Calculated results with some random noise added

When diffusing Sn interstitials [+2] in SiC (3C) is calculated with approximate HSE06 (remark: The final single points moved r2SCAN's barrier by +0.29 eV, so it depends on the k-points, or on which electronic state a run finds; In r2SCAN another form that isn't compact lies up to 0.3 eV below the one that the barrier counts from; At the lowest form or the saddle a carrier is only weakly bound, and spreads over much of the supercell; At the highest saddle the closed shell isn't the lowest electronic state), the hopping barrier for long-range diffusion (in all three dimensions) is 4.32 eV.

When substitutional Zr on the Al sublattice beside Zr on the Al site in α-Al2O3 is calculated with approximate HSE06, the binding energy (Fermi level at mid-gap) is -0.7 eV.

When a complex of one Zr atom in place of a host Hf atom and a single Lu atom replacing Hf at nearest-neighbour separation in monoclinic HfO2 is calculated with approximate HSE06, the charge-neutral pair binding energy is 0.32 eV.

When the Al_Ga-Be_Ga complex in β-Ga2O3 is calculated with approximate HSE06, the binding energy of the neutral pair is -0.04 eV.